Estimates from a network trained on simulations (not simulated directly).

| Formula | Space group | Method | Remark | Highest zone-center phonon [cm⁻¹] |
|---|---|---|---|---|
| BiGa7Ti8F48 (bismuth gallium titanium fluoride) | P-1 | ML-r2SCAN+U | without LO-TO splitting | 677 |
| RbSmCdTe3 (rubidium samarium cadmium telluride) | Cmcm | ML-r2SCAN+rVV10 | without LO-TO splitting | 165 |
| Ca2CuReI6 (calcium copper rhenium iodide) | P2_1/c | ML-PBEsol+U | without LO-TO splitting | 212 |
| Na5MnZrTaO5F6 | P4/nmm | ML-PBEsol+U | without LO-TO splitting | 782 |
| BaLa2O4 (barium lanthanum oxide) | Fd-3m | ML-r2SCAN | without LO-TO splitting | 496 |
| BeOH·3H2O | P2_1/c | ML-r2SCAN+rVV10 | without LO-TO splitting | 3742 |
| Be5Ti2Sb3AsP2 | P1 | ML-r2SCAN | without LO-TO splitting | 556 |
| Y4Ni2C5 (yttrium nickel carbide) | Pmm2 | ML-r2SCAN | without LO-TO splitting | 1293 |
| SrCa3Sn4O12 (strontium calcium tin oxide) | Pm | ML-r2SCAN | without LO-TO splitting | 736 |
| B2NiGeO6 | P2_1/c | ML-r2SCAN+U | without LO-TO splitting | 1280 |
| In5P3S3 | Pmm2 | ML-r2SCAN+rVV10 | without LO-TO splitting | 376 |
| K2PdWS4 (potassium palladium tungsten sulfide) | Fddd | ML-r2SCAN+rVV10 | without LO-TO splitting | 452 |
| MoBa3I2O12 | Pmm2 | ML-r2SCAN | without LO-TO splitting | 824 |
| Gd2ZnO4 (gadolinium zinc oxide) | P4_2/mbc | ML-r2SCANh | without LO-TO splitting | 651 |
| Li2PaWO6 | P-1 | ML-r2SCAN | without LO-TO splitting | 804 |
| Zn4HgSi5P10 | P1 | ML-r2SCANh | without LO-TO splitting | 505 |